Properties predicted by machine learning for real and hypothetical materials (not first-principles results).

La3InO6(110) slab (Cmc21); ML-r²SCAN; ionisation energy: 5.11 eV
NaSmO2(310) slab (I41/amd); ML-r²SCAN (remark: 4f levels left out); ionisation energy: 4.19 eV
Dy2HfO5(112) slab (Cmcm); ML-r²SCAN (remark: 4f levels left out); ionisation energy: 5.78 eV
Ag2ZnGeTe4(101) slab (I-4); ML-r2SCAN+rVV10; ionisation energy: 5.24 eV
orthorhombic perovskite gadolinium orthogallate(101) slab; ML-r²SCAN; ionisation energy: 6.22 eV
CaAl2Te2S2(0001) slab (R-3m); ML-r²SCAN; ionisation energy: 5.92 eV
sodium orthotantalate(111) slab (I-43m); ML-r²SCAN; ionisation energy: 4.72 eV
MnSiO4(100) slab (I41/amd); ML-r²SCAN; ionisation energy: 7.74 eV